Estimates for ideal, clean interfaces

formula; functional; remark; result
Pb(001)/BaO(110) stack; ML-estimated r²SCAN+rVV10; this method failed a lab check: a work of adhesion's change between two substrates; interfacial cleavage energy 0.76 J m⁻²
cubic NbN(100)/rhombohedral Sb(0001) junction; ML-estimated r²SCAN+rVV10; -; work of separation (WoS) 0.8 J m⁻²
Pnma SrNbO3(010) on I4/mmm Hf3Te2(001); ML-estimated r²SCAN+rVV10; -; work of separation (WoS) 0.86 J m⁻²
B2 HoHg(111)/hexagonal WC(101̄0) junction; ML-estimated r²SCAN+rVV10; -; work of separation (WoS) 3.21 J m⁻²
orthorhombic AlGaN₂(010) [wurtzite (10-10)]/antifluorite K₂S(111) junction; ML-estimated r²SCAN+rVV10; -; work of separation (WoS) 0.66 J m⁻²
tetragonal Mn₂Au(103)/body-centered cubic Li(100) junction; ML-estimated r²SCAN+rVV10; -; work of separation (WoS) 1.84 J m⁻²
Rh(111)/ReB₂(101̄0) stack; ML-estimated r²SCAN+rVV10; this method has passed no lab check, and failed one on pairs that react; interfacial cleavage energy 5.2 J m⁻²
cubic ZrRu(110)/orthorhombic FeB(001) junction; ML-estimated r²SCAN+rVV10; -; work of separation (WoS) 3.83 J m⁻²